Estimated by a model fitted to DFT

Formula, Theory, Remark, Work of separation [J/m²]
CaMoO4(001)/Rb2SnCl6(100), ML-predicted r2SCAN+rVV10, -, 0.27
ZrPtGe(100)/ScPt(110), ML-predicted r2SCAN+rVV10, -, 2.9
Pd2Si(10-10)/InOF(011), ML-predicted r2SCAN+rVV10, this method failed a lab check: work of separation, 1.42
ScGe(010)/Ta2Se3(10-1), ML-predicted r2SCAN+rVV10, -, 1.07
P63/mmc Sr(0001) on P63/mmc Nb2AlC(0001), ML-predicted r2SCAN+rVV10, -, 2.08
cubic ZnS(110)/SrTiN2(001), ML-predicted r2SCAN+rVV10, -, 0.58
tetragonal GeO2(100)/cubic CuI(100), ML-predicted r2SCAN+rVV10, -, 0.37
Fm-3m Co(111) on R-3m CaCN2(01-12), ML-predicted r2SCAN+rVV10, this method failed a lab check: work of separation, 0.76
Al(100)/Ti3AlC(100), ML-predicted r2SCAN+rVV10, -, 2.71
Li(100)/B(01-12), ML-predicted r2SCAN+rVV10, this method failed a lab check: work of separation, 3.45
Tb(0001)/cubic ZrO2(111), ML-predicted r2SCAN+rVV10, this method failed a lab check: work of separation, 1.81
Fe(110) bonded to α-cristobalite-type SiO2(111), ML-predicted r2SCAN+rVV10, this method failed a lab check: a work of adhesion's change between two substrates, 1.21
CoAl(110)/InP(100), ML-predicted r2SCAN+rVV10, this method failed a lab check: work of separation, 2.47
Ta2Ni(110)/MgTe(10-10), ML-predicted r2SCAN+rVV10, this method failed a lab check: work of separation, 2.29
Hf2S(0001)/WSe2(0001), ML-predicted r2SCAN+rVV10, this method failed a lab check: work of separation, 2.03
V6C5(0001)/GaSb(111)A, ML-predicted r2SCAN+rVV10, this method failed a lab check: work of separation, 1.85
HoTe(100)/SrMg2As2(10-11), ML-predicted r2SCAN+rVV10, this method failed a lab check: work of separation, 0.76
ZrRh3(111)/TiRu(111), ML-predicted r2SCAN+rVV10, -, 4.27
Ti6Ge5(010)/Gd2BiO2(001), ML-predicted r2SCAN+rVV10, -, 2.33
YGe3(010)/BaHBr(001), ML-predicted r2SCAN+rVV10, this method failed a lab check: work of separation, 0.27
Im-3m Na(100) on P42/m PdS(001), ML-predicted r2SCAN+rVV10, this method failed a lab check: work of separation, 1.53
Pt(001) bonded to rutile-type SiO2(100), ML-predicted r2SCAN+rVV10, this method failed a lab check: a work of adhesion's change between two substrates, 0.37
PtSi(101)/CuScS2(11-20), ML-predicted r2SCAN+rVV10, this method failed a lab check: work of separation, 1.22
Al(111)/NiPS3(001), ML-predicted r2SCAN+rVV10, this method failed a lab check: work of separation, 0.47